{"formula": "non-crystalline C0.72H0.28 (2.521 g/cc)", "xc": "ML-r2SCAN+rVV10", "remark": "a learned potential made the glass", "Young modulus [GPa]": 400}
{"formula": "non-crystalline B0.36Ti0.33Ta0.31O1.09N0.59", "xc": "ML-r2SCAN+rVV10", "remark": "a learned potential made the glass", "Young modulus [GPa]": 116}
{"formula": "amorphous Ge46Ga24Nb30", "xc": "ML-r2SCAN+rVV10", "remark": "a learned potential made the glass", "Young modulus [GPa]": 107}
{"formula": "non-crystalline In0.53Al0.47O1.15N0.24", "xc": "ML-r2SCAN+rVV10", "remark": "a learned potential made the glass", "Young modulus [GPa]": 125}
{"formula": "amorphous Ni87Si7Ta6 oxide", "xc": "ML-r2SCAN+rVV10", "remark": "a learned potential made the glass", "Young modulus [GPa]": 103}
{"formula": "non-crystalline S57Ge28Te15", "xc": "ML-r2SCAN+rVV10", "remark": "a learned potential made the glass", "Young modulus [GPa]": 15.4}
{"formula": "amorphous In61Zn20Si19 oxide", "xc": "ML-r2SCAN+rVV10", "remark": "a learned potential made the glass", "Young modulus [GPa]": 97}
{"formula": "non-crystalline Nb2O5-WO3-TiO2-SiO2 (molar ratio 27.4:39.5:25.5:7.6)", "xc": "ML-r2SCAN+rVV10", "remark": "a learned potential made the glass", "Young modulus [GPa]": 52.9}
{"formula": "amorphous Mg68Si32 oxynitride with 46% N", "xc": "ML-r2SCAN+rVV10", "remark": "a learned potential made the glass", "Young modulus [GPa]": 145}
{"formula": "a-Co65B19P11Fe5", "xc": "ML-r2SCAN", "remark": "a learned potential made the glass; the modulus is about 15% above a fully relaxed glass's", "Young modulus [GPa]": 182}
{"formula": "non-crystalline TeO2-MgO-Al2O3 (molar ratio 50:43.6:6.4)", "xc": "ML-r2SCAN+rVV10", "remark": "a learned potential made the glass", "Young modulus [GPa]": 69}
{"formula": "non-crystalline Y52Si26Sb22", "xc": "ML-r2SCAN+rVV10", "remark": "a learned potential made the glass", "Young modulus [GPa]": 69}